Approximate values from a learned model (not first-principles results).

Calculations on a (101) slab of CeRaO<sub>3</sub> in Imma with ML-r²SCAN yield a specific surface energy of 0.91 J/m^2.
Calculations on RuIn<sub>2</sub>BaO<sub>6</sub> in R3 with ML-r²SCAN yield a static dielectric constant of 18.3.
With ML-r2SCAN+rVV10 with HSE06 band edges, we obtain for a TiTe<sub>2</sub> contact to 1L HfSe<sub>2</sub> (remark: this method failed a lab check) an n-SBH of 0.31 eV.
Calculations on GaZnGeAs<sub>3</sub> in P222<sub>1</sub> with ML-r2SCAN+rVV10 yield an average lattice thermal conductivity κ<sub>L</sub> at room temperature without isotope scattering (Boltzmann transport equation, r2SCAN) of 20.5 W m⁻¹ K⁻¹.
With ML-r²SCAN, we obtain for a neutral La-site vacancy (VLa) in Mn<sub>3</sub>LaGe<sub>2</sub> in Imma (La-rich growth conditions) a formation energy of 3.39 eV.
With ML-r2SCAN+U, we obtain for Ru<sub>2</sub>CoO<sub>6</sub> in Cmmm a shear modulus of elasticity of 91 GPa.
Calculations on TaHfSi<sub>3</sub>S in Cm with ML-r2SCAN+rVV10 yield a formation energy per atom of -0.74 eV per atom.
With ML-DD-r2SCANH with spin-orbit coupling, we obtain for HfMgSe<sub>3</sub> in R-3 an estimated band gap of 2.20 eV.
With ML-r²SCAN, we obtain for the (211) surface of Hf3HgN in I422 a specific surface energy of 1.89 J/m^2.
Calculations on ZrOS(100) [P2<sub>1</sub>3]/Ca<sub>2</sub>ZnN<sub>2</sub>(110) [I4/mmm] with ML-r2SCAN+rVV10 (remark: this method failed a lab check) yield a work of separation per unit area of 1.76 J/m^2.
Calculations on amorphous Sn54W31Al15 oxide with ML-r2SCAN with HSE06's shift (remark: a learned potential made the glass; this method failed a lab check) yield an estimated Tauc band gap of 3.74 eV.
With ML-r2SCAN+rVV10, we obtain for C<sub>4</sub>H<sub>14</sub>Br<sub>2</sub>N<sub>2</sub>O in C2/c an estimated band gap of 5.08 eV.
With ML-r2SCAN+rVV10, we obtain for 2L-MnGa<sub>2</sub>S<sub>4</sub> (remark: this method failed a lab check) a separation energy per unit area of 0.298 J/m^2.
With ML-r²SCAN, we obtain for Rh<sub>5</sub>AuCa<sub>2</sub>Ge<sub>2</sub> in P4/mbm a free-carrier plasma frequency of 3.18 eV.
With ML-r2SCAN+rVV10 with HSE06 band edges, we obtain for the BaMg<sub>2</sub>Sb<sub>2</sub>(10-11) [P-3m1]/SnO<sub>2</sub>(110) [P4<sub>2</sub>/mnm] interface a valence band lineup (BaMg<sub>2</sub>Sb<sub>2</sub> measured from SnO<sub>2</sub>) of 3.36 eV.
With ML-PBEsol, we obtain for a (110) slab of Ga<sub>3</sub>Sr<sub>2</sub>Si<sub>4</sub> in C2/m a vacuum work function of 3.59 eV.
With ML-r²SCAN, we obtain for LaMgSn in P63/mmc an electrical resistivity at 300 K of 48 micro-ohm cm.
With ML-RPBE, we obtain for a (01-12) slab of Rh<sub>4</sub>KS<sub>8</sub> in R3m a RPBE-calculated hydrogen adsorption energy ΔE_H* of -0.37 eV.
With ML-r2SCAN+U+rVV10, we obtain for MgSnRuF12 in P-1 a m<sub>e</sub>* of 30 m₀.
Calculations on the La<sub>0.5</sub>Bi<sub>0.5</sub>ScO<sub>3</sub>–CaSnO<sub>3</sub> heterointerface (substrate: PrScO<sub>3</sub>(001)) with an ML model of a dielectric-dependent hybrid+SOC (remark: this method failed a lab check) yield a conduction band lineup (CaSnO<sub>3</sub> measured from La<sub>0.5</sub>Bi<sub>0.5</sub>ScO<sub>3</sub>) of -0.68 eV.
Calculations on the ZnS<sub>0.5</sub>Te<sub>0.5</sub>–In<sub>0.5625</sub>Ga<sub>0.4375</sub>As heterointerface (substrate: MgS<sub>0.75</sub>Te<sub>0.25</sub>(001)) with ML-HSE06+SOC (remark: this method failed a lab check) yield a conduction band lineup (In<sub>0.5625</sub>Ga<sub>0.4375</sub>As measured from ZnS<sub>0.5</sub>Te<sub>0.5</sub>) of -0.99 eV.
Calculations on a Lu/ZnO(0001) stack with ML-r2SCAN with HSE06 band edges (remark: this method failed a lab check) yield an n-SBH of 0.14 eV.
With ML-r²SCAN, we obtain for a (010) slab of ScRbK<sub>2</sub>F<sub>6</sub> in P2<sub>1</sub>/c a specific surface energy of 0.35 J/m^2.
Calculations on a (100) slab of TaRbO<sub>3</sub> in P-1 with ML-r²SCAN yield a specific surface energy of 0.32 J/m^2.
Calculations on the Si<sub>0.53125</sub>Ge<sub>0.46875</sub>–Si<sub>0.96875</sub>Ge<sub>0.03125</sub> heterointerface (substrate: Si<sub>0.875</sub>Ge<sub>0.125</sub>(001)) with ML-HSE06+SOC (remark: this method failed a lab check) yield a conduction band lineup (Si<sub>0.96875</sub>Ge<sub>0.03125</sub> measured from Si<sub>0.53125</sub>Ge<sub>0.46875</sub>) of -0.22 eV.
Calculations on Sc<sub>3</sub>Ce<sub>20</sub>La<sub>2</sub>N<sub>25</sub> in I4/m with ML-r²SCAN yield a bulk modulus of 138 GPa.
Calculations on Pt(111) on SrF2(111) (fluorite structure) with ML-r2SCAN+rVV10 with HSE06 band edges yield an n-SBH of 4.73 eV.
With ML-r²SCAN, we obtain for a-Al<sub>0.54</sub>Si<sub>0.46</sub>O<sub>1.554</sub>N<sub>0.117</sub> (remark: a learned potential made the glass) an E<sub>form</sub> of -2.85 eV per atom.
With ML-r2SCAN+rVV10 with HSE06 band edges, we obtain for the MgAl<sub>2</sub>Se<sub>4</sub>(0001) [R-3m]/ScAlN<sub>2</sub>(010) [Pmc2<sub>1</sub>] [wurtzite (10-10)] interface a valence band lineup (MgAl<sub>2</sub>Se<sub>4</sub> measured from ScAlN<sub>2</sub>) of -0.78 eV.
Calculations on Al<sub>3</sub>Nb<sub>4</sub>Y<sub>2</sub>C<sub>3</sub> in C2/c with ML-r²SCAN yield an estimated band gap of 0.00 eV.
Calculations on Mg3MoN4 in Pmn21 with an ML model of an optimally tuned hybrid with spin-orbit coupling yield an estimated band gap of 4.76 eV.
With ML-HSE06+SOC, we obtain for GaAs0.125Sb0.875/In0.8125Al0.1875As0.125P0.875 on In0.625Al0.375As(001) (remark: this method failed a lab check) a valence band lineup (GaAs<sub>0.125</sub>Sb<sub>0.875</sub> measured from In<sub>0.8125</sub>Al<sub>0.1875</sub>As<sub>0.125</sub>P<sub>0.875</sub>) of 1.08 eV.